Estimated by a model fitted to DFT

| Compound | Functional | Remark | Work of separation [J/m²] |
|---|---|---|---|
| cubic ScF₃(110) on top of rhombohedral AlF₃(101̄4) | estimated r²SCAN+rVV10 | - | 1.6 |
| cubic TmAu(110) on top of cubic CdS(110) | estimated r²SCAN+rVV10 | this method failed a lab check: work of separation | 1.6 |
| P63/mmc Mg(0001) on P42/mnm V8N(100) | estimated r²SCAN+rVV10 | - | 2.8 |
| cubic HoTl(111) on top of hexagonal Mg(101̄0) | estimated r²SCAN+rVV10 | - | 1.6 |